* trigonal thallium mercury rhodium bromide TlHgRhBr<sub>6</sub> (space group P312): ML-r2SCAN hole density of states mass 3.36 m_e
* hexagonal lithium copper scandium oxide LiCuSc<sub>2</sub>O<sub>4</sub> (space group P-6m2): ML-r2SCAN hole density of states mass 14.3 m_e
* monoclinic Cs<sub>2</sub>KSbS<sub>4</sub> (space group P2<sub>1</sub>): ML-r²SCAN+rVV10 hole density of states mass 5.0 m_e
* rhombohedral rubidium lithium gallium hydride RbLiGa<sub>2</sub>H<sub>8</sub> (space group R-3): ML-r2SCAN hole density of states mass 5.5 m_e
* KLiRuF6 (space group P312): ML-r2SCAN hole density of states mass 21.3 m_e
* orthorhombic NaSbSe<sub>2</sub> (space group Pnma): ML-r²SCAN+rVV10 hole density of states mass 2.16 m_e
* CsNaLiCl3 (space group Cmcm): ML-r²SCAN+rVV10 hole density of states mass 5.8 m_e
* triclinic C<sub>15</sub>H<sub>9</sub>La<sub>5</sub>N<sub>2</sub>O (space group P-1): ML-r²SCAN+rVV10 hole density of states mass 4.1 m_e
* monoclinic Na<sub>2</sub>B<sub>2</sub>S<sub>7</sub> (space group C2/c): ML-r2SCAN hole density of states mass 3.58 m_e
* monoclinic SrCaSeS (space group Pm): ML-r²SCAN+rVV10 hole density of states mass 1.01 m_e
* monoclinic K<sub>5</sub>BrO<sub>6</sub> (space group C2/m): ML-r2SCAN hole density of states mass 17.8 m_e
* rhombohedral Na<sub>3</sub>NbSeS<sub>3</sub> (space group R3m): ML-r²SCAN+rVV10 hole density of states mass 5.9 m_e
* monoclinic rubidium lutetium titanium oxide RbLuTi<sub>3</sub>O<sub>8</sub> (space group Cm): ML-r2SCAN hole density of states mass 9.7 m_e
* monoclinic cadmium aluminum oxide (CdAl<sub>2</sub>O<sub>4</sub>) (space group C2/c): ML-r2SCAN hole density of states mass 5.0 m_e
* tetragonal Rb₂IrCl₂F₄ (space group I4/mmm): ML-r²SCAN+rVV10 hole density of states mass 6.8 m_e
* monoclinic cesium sodium zinc hydride CsNaZnH<sub>4</sub> (space group P2<sub>1</sub>/m): ML-r2SCAN hole density of states mass 3.17 m_e
* orthorhombic rubidium palladium arsenide Rb<sub>2</sub>PdAs<sub>2</sub> (space group Cmcm): ML-r²SCAN+rVV10 hole density of states mass 2.71 m_e
* tetragonal cobalt(III) phosphate (CoPO<sub>4</sub>) (space group I4<sub>1</sub>md): ML-r²SCAN+U hole density of states mass 4.4 m_e
* triclinic C<sub>16</sub>H<sub>10</sub>ZnN<sub>12</sub> (space group P-1): ML-r²SCAN+rVV10 hole density of states mass 9.8 m_e
* triclinic C<sub>30</sub>H<sub>24</sub>Br<sub>6</sub>N<sub>4</sub>O<sub>8</sub>Mg<sub>2</sub> (space group P-1): ML-r²SCAN+rVV10 hole density of states mass 8.6 m_e
* monoclinic Cs₂Y₂US₆ (space group C2/m): ML-r²SCAN+rVV10 hole density of states mass 12.0 m_e
* rhombohedral cesium aluminum rhodium oxide Cs<sub>4</sub>AlRh<sub>3</sub>O<sub>8</sub> (space group R-3m): ML-r2SCAN hole density of states mass 6.6 m_e
* trigonal calcium tantalum oxide Ca<sub>4</sub>Ta<sub>2</sub>O<sub>9</sub> (space group P-3c1): ML-r2SCAN hole density of states mass 14.4 m_e
* rhombohedral potassium thallium indium fluoride KTl<sub>2</sub>In<sub>3</sub>F<sub>12</sub> (space group R-3m): ML-r2SCAN hole density of states mass 21.2 m_e